Throughout this document, values are a machine-learned model's estimates of what the named functional would produce, not calculations or measurements. Some random noise has been added.

Question: For the Si_Zn substitutional defect and the Nb_i defect on neighbouring sites in zinc-blende ZnTe, what is the association energy (energy released on pairing, with all species neutral) in ML-HSE06? Answer: 0.87 eV.
Note that the ML-HSE06 defect-defect binding energy for Cr at a site normally held by Si as a nearest neighbour of Cu on the Ge sublattice in SiGe (F-43m) (remark: all defects neutral) is 0.7 eV.
Entry for the Ta interstitial next to one Au atom in an interstitial position in silicon: ML-HSE06 association energy (energy released on pairing, with all species neutral) = about 0.9 eV.
In the ML-HSE06 description of Pd substituting for Sn as a nearest neighbour of Bi substituting for Sn in litharge-type SnO, the binding energy (separated minus paired, all defects neutral) is 1.16 eV.
For the binding energy (energy released when two neutral defects form a neutral pair) for the 1NN complex of the Cu_Si substitutional defect with Ba on the Si sublattice in SiGe, the ML-HSE06 value is about 1.4 eV.
